| formula | symmetry | system | theory | remark | result |
|---|---|---|---|---|---|
| (001)-oriented ordered Mg₀.₁₂₅Cd₀.₈₇₅BeO₂ surface | I4̄ | from the bulk band edges | ML-r2SCAN+U | - | E_vac − E_VBM 5.8 eV |
| a-Al₂O₃/Ga₃Be interface | - | - | ML-DFT-r2SCAN | a learned potential made the glass; this method failed a lab check | effective work function (EWF) 3.9 eV |
| (101̄0)-oriented C₂NbSn₂Zr₃ surface | P3m1 | - | ML-DFT-r2SCAN | - | work function Φ 3.6 eV |
| Ni₄Sr₅ | Cmce | - | ML-DFT-r2SCAN | - | intrinsic resistivity at 300 K 45 μΩ cm |
| amorphous Si69Ni31 oxide | - | - | ML-r2SCAN+rVV10 | a learned potential made the glass | material density 2.8 g/cm³ |
| MoSi₂/Ge(110) Schottky junction | - | - | ML-r2SCAN with HSE06 band edges | this method failed a lab check | n-SBH 0.6 eV |
| B₂C₃Mg | C2/c | - | ML-DFT-r2SCAN | - | effective mass of electrons 0.5 m_0 |
| Cr₉(OH)₂₇·5H₂O | P1 | - | ML-r2SCAN+U+rVV10 | - | ΔEf -1.4 eV per atom |
| (111)-oriented Sn₅Sr₃ surface | Cmcm | - | ML-DFT-r2SCAN | - | work function Φ 2.9 eV |
| Co₁₃FeMn₉Ta₄Ti₃ | R3 | - | ML-DFT-r2SCAN | - | ΔEf -0.2 eV per atom |
| Nb₃Rh/Ge(001) Schottky junction | - | - | ML-DFT-r2SCAN | - | interfacial energy 0.5 J/m^2 |
| La₂O₆SrZr | R3̄ | - | ML-DFT-r2SCAN | - | hole effective mass mp* 2.1 m_0 |